Estimated by a model fitted to DFT

{"formula": "monoclinic HfO2", "case": "pair made of interstitial cobalt and tin substituting for hafnium (Co_i–Sn_Hf)", "xc": "ML-predicted HSE06 hybrid DFT", "association energy (positive means attraction) for Sn_Hf (q = -2) + Co_i (q = -1) -> (Sn_Hf–Co_i) (q = -3) [eV]": 0.2}
{"formula": "θ-Al2O3", "sg": "C2/m", "case": "Hf on Al's site next to W on Al's site", "xc": "ML-predicted HSE06 hybrid DFT", "remark": "shallow levels aren't counted", "E_CBM - E(1+/2+) [eV]": 2.73}